Estimated by a model fitted to DFT

Compound & Method & Remark & W_sep [J m-2] \\
\hline
HfO₂(110) [Pca2₁] on an AlAsO₄(011̄2) [P3₁21] substrate & ML-estimated r2SCAN+rVV10 & - & 1.74 \\
V₂AlC(0001) [P6₃/mmc] on a BaNb₄O₆(001) [P4/mmm] substrate & ML-estimated r2SCAN+rVV10 & - & 2.4 \\
LiPb(112̄0) [R3̄m] on a Fe₃Al₂Si₄(010) [Cmcm] substrate & ML-estimated r2SCAN+rVV10 & - & 1.65 \\
NbRu(101) [P4/mmm] on a PrPt₂(110) [Fd3̄m] substrate & ML-estimated r2SCAN+rVV10 & - & 3.7 \\
NbAs(001) [I4₁md] on a MoC(112̄0) [P6̄m2] substrate & ML-estimated r2SCAN+rVV10 & - & 4.72 \\
Mo₃Si(111) [Pm3̄n] on a MgB₂(101̄0) [P6/mmm] substrate & ML-estimated r2SCAN+rVV10 & - & 6.06 \\
I4/mmm TiGa3(112) on I4/mmm Ca2ZnN2(001) & ML-estimated r2SCAN+rVV10 & this method failed a lab check: work of separation & 1.68 \\
BaSe(100) [Fm3̄m] on a BP(110) [F4̄3m] substrate & ML-estimated r2SCAN+rVV10 & - & 0.53 \\
In(001) [I4/mmm] on a Ta₂B(001) [I4/mcm] substrate & ML-estimated r2SCAN+rVV10 & - & 2.54 \\
Mo₂GaC(0001) [P6₃/mmc] on an Au(110) [Fm3̄m] substrate & ML-estimated r2SCAN+rVV10 & - & 3.5 \\
Fe₂B(211) [I4/mcm] on a Fe₄N(100) [Pm3̄m] substrate & ML-estimated r2SCAN+rVV10 & - & 5.09 \\
Im-3m Ta(110) on Fm-3m TiC(100) & ML-estimated r2SCAN+rVV10 & - & 4.26 \\
Cu₃AsS₄(010) [Pmn2₁] on a RuAl₂(111) [Fddd] substrate & ML-estimated r2SCAN+rVV10 & - & 2.24 \\
Ag(100) [Fm3̄m] on a Ta₂B(001) [I4/mcm] substrate & ML-estimated r2SCAN+rVV10 & - & 3.31 \\
AlP(111)A [F4̄3m] on a Li₂Te(111) [Fm3̄m] substrate & ML-estimated r2SCAN+rVV10 & - & 0.74 \\
SnO₂(100) [P4₂/mnm] on a C(100) [Fd3̄m] substrate & ML-estimated r2SCAN+rVV10 & - & 2.34 \\